Predictions of a model fitted to DFT for possibly hypothetical materials (not calculations).

Calculations on GaCrV4 [C2/m, monoclinic] with ML-r²SCAN yield a bulk modulus of 132 GPa.
Calculations on Ibam SiS2(100) on Pnma P2O5(100) with ML-r²SCAN+rVV10 (remark: this method failed a lab check) yield a work of separation of 0.12 J/m².
Calculations on the orthorhombic GeAsSe(001)/hexagonal BeO(11-20) interface with ML-r²SCAN+rVV10 with HSE06 band edges yield a valence offset (film less substrate) of 2.32 eV.
With ML-r²SCAN, we obtain for a (02-21) slab of N13C2 [R-3m, rhombohedral] a surface energy of 0.08 J/m².